Estimates for ideal, clean interfaces

1. PdGa (110) covered by Pt$_{2}$Si (112): ML-predicted r2SCAN+rVV10 work of separation W$_{sep}$ 2.81 J/m^2
2. Fd-3m Bi2Ir2O7(100) on P4/nmm BaHI(001): ML-predicted r2SCAN+rVV10 (remark: this method failed a lab check: work of separation) work of separation W$_{sep}$ 0.26 J/m^2
3. Ca$_{3}$BiN (110) covered by CdSnP$_{2}$ (110): ML-predicted r2SCAN+rVV10 work of separation W$_{sep}$ 1.16 J/m^2
4. P63/mmc VP(10-10) on Pm-3m VTc(111): ML-predicted r2SCAN+rVV10 work of separation W$_{sep}$ 4.22 J/m^2
5. Hf (0001)/SrF$_{2}$ (110) stack: ML-predicted r2SCAN+rVV10 (remark: this method failed a lab check: a work of adhesion's change between two substrates) work of separation W$_{sep}$ 0.89 J/m^2
6. VN (100) covered by Nb$_{6}$C$_{5}$ (11$\bar{1}$): ML-predicted r2SCAN+rVV10 work of separation W$_{sep}$ 2.5 J/m^2
7. K$_{2}$MgH$_{4}$ (001) covered by NiB (010): ML-predicted r2SCAN+rVV10 (remark: this method failed a lab check: work of separation) work of separation W$_{sep}$ 0.53 J/m^2
8. Sr (0001) covered by Nb$_{3}$Sn (111): ML-predicted r2SCAN+rVV10 work of separation W$_{sep}$ 1.92 J/m^2